Learned estimates of DFT results for possibly hypothetical materials (not calculations)

[ML-r2SCAN+rVV10] LaPtTe3 [Pmn21]: mean ε2 over 800–2500 nm (interband only, no Drude term) = 13.5
[ML-r2SCAN meta-GGA] LaHfO2(AsO4) [P-1, No. 2]: crystal density = 6.59 g/cm³
[ML-r2SCAN+U] Sn2CoRhO6 [R3m], at 300 K: phonon thermal diffusivity Dph = 4.2 mm²/s
[ML-r2SCAN meta-GGA] Sn2YPd2 [Immm, No. 71]: cohesive energy per atom = 4.50 eV/atom
[ML-r2SCAN meta-GGA] Y7Ru(BF4)8 [P1, No. 1]: V/N = 13.1 Å^3/atom
[ML-r2SCAN meta-GGA] ZrRh5P2 [Immm, No. 71]: single-crystal elastic constant C13 = 174 GPa
[ML-r2SCAN meta-GGA] La6Cu5Rh [Cmmm, No. 65]: ε2^inter(5 eV) = 8.35
[ML-r2SCAN+rVV10] RhSeF [P3m1, No. 156], temp. 300 K: Λ_median of heat-carrying phonons = 49 nm
[ML-r2SCAN meta-GGA] FHf2(AsO4)3 [R-3c], at 300 K: lattice thermal conductivity κl in the c direction = 1.46 W m-1 K-1
[ML-r2SCAN meta-GGA] MoRe3 [Fm-3m, No. 225]: C_abs/V of a small sphere in water (700–1350 nm) = 3.66 μm²/μm³
[ML-r2SCAN+U+rVV10] Cs3MgMn2Cl9 [R3m, No. 160]: in-plane electron effective mass m*ab = 7.6 m_e
[ML-r2SCAN meta-GGA] Na2Ba(CO3)2 [P-1, No. 2]: TD = 343 K
[ML-r2SCAN meta-GGA] Cs2ZnV2O6F2 [Cm, No. 8]: maximum harvesting FOM (e31,f)²/(ε_0ε_r) = 1.45 GPa
[ML-r2SCAN meta-GGA] Ba3Mn4O12 [P-3m1, No. 164]: energy advantage of parallel spin alignment over the best alternative arrangement = -32 meV per magnetic atom
[ML-r2SCAN meta-GGA] Sc3InPt2 [C2/c, No. 15]: formation energy E_f calculated with spin–orbit coupling (SOC) = -1.01 eV/atom
[ML-r2SCAN shifted to the HSE06 gap] La3Y5O12 [P1]: absorption threshold for vertical transitions at α = 1 μm⁻¹ = 5.45 eV